ML estimates (not calculations):

| crystal | symmetry | system | method | remark | result |
|---|---|---|---|---|---|
| amorphous Se57Ge27Te16 | - | - | ML-DFT-r2SCAN | a learned potential made the glass | static relative permittivity 10.1 |
| monoclinic Ba2ZnO3(001)/hexagonal InN(11-20) interface | - | - | ML-r2SCAN+rVV10 | this method failed a lab check | W_sep 1.41 J/m2 |
| HfGe2 on Si(001), with segregated Ga | - | - | ML-r2SCAN with HSE06 band edges | this method failed a lab check | n-type SBH 0.39 eV |
| Nb3Mn2Al3 | Immm | - | ML-DFT-r2SCAN | - | G 62 GPa |
| a-SiO2–InTa interface | - | - | ML-DFT-r2SCAN | a learned potential made the glass | work of separation W_sep without relaxation 0.14 J/m2 |
| face-centered cubic Rh | - | molybdenum dissolved at low concentration | ML-DFT-r2SCAN | - | solution energy E_sol (elemental solute reference) -1.04 eV |
| amorphous As0.3Te0.7 | - | - | ML-r2SCAN with HSE06's shift | a learned potential made the glass; this method failed a lab check | estimated Tauc band gap 0.64 eV |
| Ti13Re3Pt16O6 | Pm-3m | (110) surface | ML-DFT-r2SCAN | - | surface energy σ 2.05 J/m2 |
| MnCuBe2 | Fm-3m | - | ML-DFT-r2SCAN | - | estimated band gap E_g 0.00 eV |
| Cu6Ni7Te6S9 | Imm2 | - | ML-GW (G0W0@HSE06) | - | estimated band gap E_g 0.18 eV |
| amorphous Zr0.73Hf0.27O0.8N0.8 | - | - | ML-r2SCAN+rVV10 | a learned potential made the glass | density (d) 6.80 g/cm^3 |
| Rb2HfTe3 | C2/m | - | ML-r2SCAN+rVV10 | - | estimated band gap E_g 1.38 eV |
| Pd16Bi7(310) | I-43m | - | ML-RPBE | - | ΔE_H (RPBE) -0.24 eV |
| Er2O(CN2)2 | C2/c | - | ML-DFT-r2SCAN | - | m_h* 1.51 m_0 |
| monolayer SnO on Fe(110) | - | - | ML-r2SCAN+rVV10 with HSE06 band edges | this method failed a lab check | n-type SBH 1.66 eV |
| Y3As2Se2(201) | C2/m | - | ML-r2SCAN+rVV10 | - | E_vac − E_F 4.45 eV |
| Nb2CrTc2O11 | P3m1 | - | ML-SCAN | - | ΔE_f -2.22 eV atom⁻¹ |
| HgCdAsI(100) | Pna21 | - | ML-r2SCAN+rVV10 | - | VBM depth below vacuum 5.61 eV |
| In0.8125Ga0.1875P/CdS0.8125Se0.1875 heterostructure on a (110) In0.012Al0.988As substrate | - | - | ML-HSE06 + spin-orbit coupling | this method failed a lab check | E_c(CdS0.8125Se0.1875) - E_c(In0.8125Ga0.1875P) -0.46 eV |
| Cmcm Sr3Sn2O7(100) on Pm-3m CsPbF3(100) | - | - | ML-r2SCAN+rVV10 with HSE06 band edges | - | E_v(Sr3Sn2O7) - E_v(CsPbF3) -1.55 eV |
| amorphous La2O3/Ta2O5-doped SiO2 (19.3 mol% La2O3 and 5 mol% Ta2O5) | - | - | ML-DFT-r2SCAN | a learned potential made the glass | formation energy -3.18 eV atom⁻¹ |
| Gd2Bi2O7 | Fd-3m | - | ML-DFT-r2SCAN | - | ΔE_f -2.23 eV atom⁻¹ |
| LaYTeO6 | Cmm2 | - | ML-r2SCAN, quasi-harmonic to first order | - | r2SCAN-calculated average linear thermal expansivity at T = 300 K 5.0 ×10⁻⁶ K⁻¹ |
| Zn5Ag2BO3F9 | P21/m | F-site vacancy | ML-DFT-HSE06 | further charges may be stable | (1+/0) thermodynamic transition level above the valence band edge 2.79 eV |
| Bi3SeBr7 | P3m1 | - | ML-DFT-HSE06 | - | estimated band gap E_g 2.82 eV |
| hexagonal NiAs(10-10)/cubic TiNiSn(110) interface | - | - | ML-r2SCAN+rVV10 | this method failed a lab check | W_sep 2.45 J/m2 |
| Tl2HgB3S6(10-1) | C2/m | from the bulk band edges | ML-r2SCAN+rVV10 | - | VBM depth below vacuum 5.60 eV |
| Ti2VNiIr2Al2(112) | P-4m2 | - | ML-DFT-r2SCAN | - | surface energy σ 2.26 J/m2 |
| Os(0001)/KTaO3(110) stack | - | - | ML-r2SCAN+rVV10 with HSE06 band edges | - | n-type SBH 0.00 eV |
| YWN3 | Pna21 | - | ML-HSEsol | - | estimated band gap E_g 2.04 eV |
| In0.125Al0.375Ga0.5N/Al0.375Ga0.625N heterostructure on a (0001) GaN substrate | - | - | ML-HSE06 + spin-orbit coupling | this method failed a lab check | E_v(In0.125Al0.375Ga0.5N) - E_v(Al0.375Ga0.625N) 0.15 eV |
| Ac5SnTe4 | I4/m | Sn vacancy migration, path: the easiest | ML-r2SCAN on a learned potential's paths | - | migration energy barrier 2.48 eV |